Estimates for ideal, clean interfaces

Crystal  Theory  Remark  Work of separation [J m-2]
R32 Ni3Se2(01-12) on Ia-3 Mg3P2(110)  estimated r²SCAN+rVV10  this method failed a lab check: work of separation  1.3
TiSi2 (010) [Cmcm] covered by CuAl2 (211)  estimated r²SCAN+rVV10  -  2.9
Im-3m Ta(100) on I-42d MgSiAs2(110)  estimated r²SCAN+rVV10  this method failed a lab check: work of separation  3.3
WSi2 (001) covered by CoSi2 (111)  estimated r²SCAN+rVV10  -  3.2
Pm-3m YB6(110) on P4/mmm BaNb7O9(001)  estimated r²SCAN+rVV10  -  1.6
TiSi2 (010) [Cmcm] covered by Mo5Ge3 (100)  estimated r²SCAN+rVV10  -  3.2
Sb (0001) on Ti2N (101)  estimated r²SCAN+rVV10  this method has passed no lab check, and failed one on pairs that react  2
ScSb (100) covered by Mo2N (001)  estimated r²SCAN+rVV10  -  2.8